The numbers that follow are not calculations or measurements: all are machine-learned estimates of what the specified method would give. Some random noise has been added.

According to ML-estimated HSE, the association energy for neutral defects (> 0 is attractive) for a pair made of a Li interstitial and a Fe interstitial in silicon-I equals 0.8 eV.
We consider a defect pair of Ag on a lattice site and Fe on a lattice site in Ge, for which the ML-estimated HSE E_bind (neutral defects, positive = bound) is 0.2 eV.
Question: For a single Sn3BeV defect in Si (elemental silicon), what is the total binding energy (energy released on assembling the neutral cluster from isolated neutral defects) in ML-estimated HSE? Answer: 4.0 eV.
ML-estimated r²SCAN predicts the bulk-to-interface segregation energy for C occupying one Si site at an interface site in the ScIn3/SiGe(001) stack (remark: an idealized interface) to be about -0.8 eV.
The relaxed work of separation (cost per unit area of detaching the film, with the impurity on the more favourable face) obtained with ML-estimated r²SCAN+rVV10 for TaN-terminated tungsten carbide-type TaN(10-11) covered first with a sheet density of 2.2e14 Cl atoms per cm² and then with W(110) (remark: this method has passed no lab check, and failed one on pairs that react) is 2.1 J/m2.
The ML-estimated HSE data give the binding energy E_b (energy released on pairing) for neutral defects for the complex formed by a Ga-for-Si substitution and a vanadium-for-Ge substitution in zinc-blende SiGe (an ordered alloy) as 1.1 eV.
This section concerns Sn(100)/WSi2(001) with a sheet density of 8.8e14 Cl atoms per cm² between film and substrate (remark: this method has passed no lab check, and failed one on pairs that react), whose relaxed separation work (lower of the values for leaving the impurity on the film or on the substrate) in ML-estimated r²SCAN+rVV10 is 0.38 J/m2.
ML-estimated HSE puts the binding energy (positive if they attract) (between neutral defects) for the Fe_Si-Te_O associate in hafnon (HfO4Si) at 2.38 eV.
Applied to one Zr atom in an interstitial position located at the Si(110)/Rh2Si boundary (remark: an idealized interface), ML-estimated r²SCAN gives the segregation energy (best interface site versus semiconductor bulk, negative values favour pile-up) as -2.4 eV.
Next is substitutional hydrogen adjacent to a manganese interstitial (H(Si)–Mnᵢ) in silicon-I, where ML-estimated HSE puts the binding energy of the complex (neutral defects, positive means attraction) at about 2.95 eV.
We consider substitutional Se at the interface that Si(110) forms with Hf2Cu (remark: an idealized interface), for which the ML-estimated r²SCAN interface segregation energy is -2.3 eV.
Modelling a film of Ti(0001) on TeO2(101) with 1.4e15 Mn atoms per square centimetre at the interface (remark: this method failed a lab check: a work of adhesion's change between two substrates) with ML-estimated r²SCAN+rVV10, one finds that the work of separation after relaxation is about 3.5 J/m2.
As for H on Ge's site next to In on Ge's site in zinc-blende SiGe (F-43m, an ordered alloy), the binding energy for neutral defects (energy cost of separating the pair) with ML-estimated HSE comes out at 1.3 eV.
Result for the Na-Sn pair (Na$_{\mathrm{i}}$–Sn$_{\mathrm{Si}}$) in diamond cubic Si (#227), ML-estimated HSE level, binding energy E$_b$ for neutral defects (energy released on pairing): about 0.37 eV.
The work of separation after relaxation that ML-estimated r²SCAN assigns to the Ag(111)/PdCoO2(01-12) interface after the addition of 4.6 S atoms per square nanometre (remark: not checked against measurements) is 0.86 J/m2.
